formula  space group  case  functional  result
Zr9Ti6Ga9Mo12C17  Cmc21  (221) surface  ML-r²SCAN  ΔE$_{ads}$(OH) at the r²SCAN level -2.06 eV
ordered Ga$_{1.5}$In$_{0.5}$Re  P4/mmm, no. 123  (001) face  ML-BEEF-vdW, on RPBE's structures  energy of adsorption E$_{ad}$ of hydrogen at the BEEF-vdW level -0.02 eV
Fe2Zn5  P4/mbm  (201) surface  ML-RPBE  RPBE ΔE$_{ads}$(*O) -0.23 eV
La3Sc2S7  C2/m  (001) surface  ML-RPBE  RPBE ΔE$_{ads}$(*H) -0.11 eV
MnSbSe$_{3}$  Pnma, no. 62  (001) face  ML-RPBE  RPBE ΔE$_{ads}$(*H) 0.52 eV
TiNi$_{2}$  Cmcm, no. 63  (111) face  ML-r²SCAN  DFT-r2SCAN adsorption energy of atomic fluorine -2.04 eV
Mg5Zn  P4/mmm  (111) surface  ML-RPBE  RPBE ΔE$_{ads}$(*H) 0.02 eV
AgAlSe2  Fd-3m  (110) surface  ML-RPBE  RPBE ΔE$_{ads}$(*O) 0.71 eV
SrPd$_{2}$GaAs  P4/nmm, no. 129  (001) face  an ML model of the study of adsorption in HSE06 (starting from r2SCAN+rVV10's structures)  E$_{ads}$(O) from HSE06 -0.27 eV
SrZnIn  C2/m, no. 12  (001) face  ML-RPBE  E$_{ads}$ of CO (RPBE) -0.51 eV
MgTi$_{8}$Ru$_{2}$O$_{15}$  C2, no. 5  (30$\bar{1}$) face  ML-r²SCAN  DFT-r2SCAN adsorption energy of atomic fluorine -2.22 eV
ZrSbS$_{4}$  C2/m, no. 12  (201) face  ML-RPBE  RPBE ΔE$_{ads}$(*O) 1.30 eV
CrGe$_{2}$O$_{6}$  I4$_{1}$md, no. 109  (107) face  ML-BEEF-vdW, on RPBE's structures  energy of adsorption E$_{ad}$ of hydrogen at the BEEF-vdW level -1.54 eV
Y$_{4}$AgC$_{2}$  Cmcm, no. 63  (130) face  ML-r²SCAN  DFT-r2SCAN adsorption energy of atomic fluorine -3.35 eV
Pt$_{3}$Mo$_{7}$  C2/m, no. 12  (11$\bar{2}$) face  an ML model of the study of adsorption in HSE06+D4 (starting from r2SCAN's structures)  ΔE$_{ads}$(CO) at the HSE06-D4 level -2.29 eV
Ba$_{2}$Ti$_{2}$Al$_{5}$AgO$_{14}$  Cm, no. 8  (100) face  an ML model of the study of adsorption in HSE06+D4 (starting from r2SCAN's structures)  adsorption energy ΔE_F calculated with HSE06+D4 -0.10 eV